These calculated values have been blurred a little, so none is exact.

As for C on B's site next to interstitial H in BN (F-43m), the metastable (-1/-2) level relative to the valence band maximum with approximate HSE comes out at about 5.1 eV.
Within the approximate HSE approximation, the interfacial segregation energy relative to bulk GaSb for beryllium substituted for gallium at the interface of InAs grown on GaSb(001) (1.33×10¹⁴ cm⁻²) takes the value about -0.04 eV.
As for Li on Zn's site next to Na on Zn's site in wurtzite ZnO (P63mc) (remark: Li_Zn probably holds its hole too weakly here; a level of Na_Zn may be missing), the binding energy of the complex (Fermi level at the conduction band minimum, isolated defects minus complex) with approximate HSE comes out at -0.7 eV.
As for diffusion of interstitial He in 4H-silicon carbide (P63mc, net charge 0), the (0 0 1) in-plane migration barrier with approximate HSE comes out at about 2.01 eV.
This section concerns diffusion of interstitial Sn in zinc-blende aluminum arsenide (F-43m, doubly positive), whose E_m (3D) in approximate HSE is about 0.84 eV.
Approximate r²SCAN E_b(sol–vac) (attraction positive) for Pt-vacancy-assisted migration of Pt-site Mg in fcc platinum (Fm-3m): -0.01 eV.
The ΔE_m ([0 1 0] direction) for Si migration by the interstitial mechanism in YF3 (Pnma, orthorhombic, charge 0), according to approximate HSE, is about 0.30 eV.
Within approximate r²SCAN, the (0 0 1) in-plane migration barrier for diffusion of interstitial Mg in bulk 2H-tungsten disulfide (P63/mmc, doubly positive) comes to about 0.98 eV.
As for Al0.25Ga0.75N/Al0.5Ga0.5N on AlN(0001), the CBO (Al0.5Ga0.5N − Al0.25Ga0.75N) with approximate HSE06 + SOC comes out at 0.16 eV.
This section concerns the Zn3P2(101)/trigonal La2O3(0001) heterointerface, whose VBO (Zn3P2 − La2O3) in approximate r²SCAN+rVV10 with HSE06 band edges is 3.2 eV.
The approximate r²SCAN+rVV10 with HSE06 band edges number for the VBO (HfNCl − WSi2N4) of the 2D heterostructure WSi2N4/HfNCl (remark: this method failed a lab check: barrier for holes) is about -1.68 eV.
For the n-type Schottky barrier of the WSSe monolayer (S side down)/ZrC(100) interface (remark: this method failed a lab check: a barrier's change between two contacts, against spectra), approximate r²SCAN+rVV10 with HSE06 band edges yields 0.31 eV.
The table lists the approximate HSE metastable (+4/+3) level's depth below the conduction band minimum for C on O's site next to F on O's site in β-Ga2O3 (C2/m) (remark: the host may rearrange around C_O–F_O(+3)) as 2.86 eV.
Checked the approximate r²SCAN+rVV10 with HSE06 band edges p-type Schottky barrier for the MoTe2 monolayer/Sb(01-12) interface (remark: this method failed a lab check: a barrier's change between two contacts, against spectra) and got about 0.6 eV.
If you need the (+2/+1) level relative to the valence band maximum for Hf on Ga's site next to Li on Ga's site in beta-Ga2O3 (C2/m), approximate r²SCAN gives -0.47 eV.
This section concerns the Sn-on-Ga or Sn-on-In substitutional defect at the interface of In0.25Ga0.75As on (001) GaAs (1.56×10¹⁴ cm⁻²), whose relative energy ΔE (substituting for Ga in GaAs atomic layer 7, main interface site = 0) in approximate r²SCAN is about 0.1 eV.
